{"compound": "La5CuTi2O7S5", "space_group": "Pnma, No. 62", "system": "Cu antisite on the S site", "method": "ML-r2SCAN with HSE06 band edges", "remark": "further charges may be stable", "(+/0) defect level above the top of the valence band [eV]": 1.50}
{"compound": "(Ga2O3)0.427(Al2O3)0.282(WO3)0.188(SnO2)0.103 glass", "method": "ML-r2SCAN", "remark": "a learned potential made the glass", "ε(0)": 10.5}
{"compound": "ScYSi4", "space_group": "I-4m2, No. 119", "method": "ML-r2SCAN", "electrical resistivity at 300 K [micro-ohm cm]": 20.9}
{"compound": "MoNi4 deposited on AlN (0001)", "method": "ML-r2SCAN with HSE06 band edges", "remark": "this method failed a lab check", "E_c − E_F at the interface [eV]": 2.83}
{"compound": "amorphous Al75Ti13Hf12 oxide", "method": "ML-r2SCAN+rVV10", "remark": "a learned potential made the glass", "Young's modulus (Y) [GPa]": 157}
{"compound": "PdAs2S4", "space_group": "P-3m1, No. 164", "system": "neutral Pd vacancy defect, Pd-rich", "method": "ML-r2SCAN+rVV10", "defect formation energy [eV]": 1.75}
{"compound": "AlMo on amorphous HfSiO4", "method": "ML-r2SCAN", "remark": "a learned potential made the glass", "unrelaxed W_ad [J m-2]": 1.15}
{"compound": "(Al2O3)0.58(Ta2O5)0.42 glass", "method": "ML-r2SCAN", "remark": "a learned potential made the glass", "ε(0)": 12.0}
{"compound": "Zn15PdO16", "space_group": "Cm", "method": "ML-r2SCAN", "effective mass of electrons [m_0]": 0.93}
{"compound": "N-terminated TaN (0001) (tungsten carbide type)/Nb (110) interface", "method": "ML-r2SCAN+rVV10", "remark": "this method failed a lab check", "W_sep [J m-2]": 6.29}
{"compound": "In3Ga8Sn", "space_group": "P3m1, No. 156", "system": "(21-30)-oriented surface", "method": "ML-r2SCAN", "work function φ [eV]": 4.08}
{"compound": "junction between BiSc0.75Al0.25O3 and KSb0.5Nb0.5O3 (substrate: SrTiO3(001))", "method": "an ML model of a dielectric-dependent hybrid+SOC", "remark": "this method failed a lab check", "conduction-band offset (second layer minus the first layer) [eV]": 0.22}
{"compound": "junction between β-In0.5Al0.5GaO3 and β-Ga1.25Al0.75O3 (substrate: β-Al1.25Ga0.75O3(001))", "method": "an ML model of a dielectric-dependent hybrid+SOC", "remark": "this method failed a lab check", "valence-band offset (first layer minus the second layer) [eV]": 0.39}
{"compound": "InGeSi", "space_group": "Pnma", "method": "ML-r2SCAN", "formation energy [eV atom⁻¹]": 0.10}
{"compound": "amorphous Mn48Al33B19", "method": "ML-r2SCAN", "remark": "a learned potential made the glass", "formation energy [eV atom⁻¹]": -0.04}
{"compound": "Hf30BeGe4CBi18", "space_group": "P-31m, No. 162", "method": "ML-r2SCAN", "modulus of rigidity (G) [GPa]": 54}
{"compound": "MgBa3Te4", "space_group": "P-43m, No. 215", "system": "interstitial Te diffusion, path: the easiest", "method": "ML-HSE06 on a learned potential's paths", "diffusion barrier [eV]": 0.43}
{"compound": "CaCu2SnS4", "space_group": "P3_121, No. 152", "system": "As dopant on a S site", "method": "ML-HSE06", "remark": "further charges may be stable", "(0/-) defect level above the top of the valence band [eV]": 0.66}
{"compound": "TlPt2Se3", "space_group": "P-3m1, No. 164", "system": "Cl dopant on a Se site", "method": "ML-DD-RSH-CAM", "remark": "further charges may be stable", "(+/0) defect level above the top of the valence band [eV]": 0.50}
{"compound": "monolayer WSSe (Se side down)/Sn (100) interface", "method": "ML-r2SCAN+rVV10", "work per unit area to rigidly separate the interface [J m-2]": 0.39}
{"compound": "SiO2 (101) (α-cristobalite type)/Ag (111) interface", "method": "ML-r2SCAN+rVV10", "remark": "this method failed a lab check", "W_sep [J m-2]": 0.30}
{"compound": "orthorhombic InBr (010)/orthorhombic GeSe (100)", "method": "ML-r2SCAN+rVV10", "remark": "this method failed a lab check", "W_sep [J m-2]": 0.37}
{"compound": "Zr3Ta2Ga3", "space_group": "P63/mcm", "method": "ML-r2SCAN, quasi-harmonic to first order", "mean linear thermal expansion coefficient at 300 K from r2SCAN [ppm/°C]": 7.2}
{"compound": "Rb2TcBr5F", "space_group": "I4mm, No. 107", "method": "ML-r2SCAN+rVV10", "hole effective mass [m_0]": 2.17}
{"compound": "Na2Li2B4Se6SO", "space_group": "C2, No. 5", "method": "ML-r2SCAN", "effective mass of electrons [m_0]": 0.75}
{"compound": "Ra5TlBiS5", "space_group": "F222, No. 22", "method": "ML-r2SCAN+rVV10", "bulk elastic modulus [GPa]": 36.0}
{"compound": "BaSrNbSe3N", "space_group": "P-1, No. 2", "system": "(0 1 0)-oriented surface, from the bulk band edges", "method": "ML-HSE06", "ionization energy [eV]": 5.64}
{"compound": "Ac3NpO7", "space_group": "Cmcm, No. 63", "method": "ML-r2SCAN+U and HSE06", "electronic dielectric constant": 4.02}
{"compound": "(SiO2)0.678(B2O3)0.149(ZrO2)0.172 glass", "method": "ML-r2SCAN with HSE06's shift", "remark": "a learned potential made the glass; this method failed a lab check", "predicted Tauc gap [eV]": 6.12}
{"compound": "amorphous Si59W22Al19 oxynitride with 47% N", "method": "ML-r2SCAN with HSE06's shift", "remark": "a learned potential made the glass; this method failed a lab check", "predicted Tauc gap [eV]": 3.69}
{"compound": "Ni", "space_group": "Fm-3m", "system": "dilute Si solute", "method": "ML-r2SCAN", "solution enthalpy referenced to the pure solute element [eV]": -1.53}
{"compound": "Y3SnSi2", "space_group": "Pnma, No. 62", "system": "(1 0 0)-oriented surface", "method": "ML-r2SCAN", "work function φ [eV]": 3.65}